Learned estimates of DFT results for materials that may not exist (not simulated directly)

Mg7Sr8Ba7GeAs16 (P-421m) by ML-r2SCAN+rVV10 → bulk modulus 43.7 GPa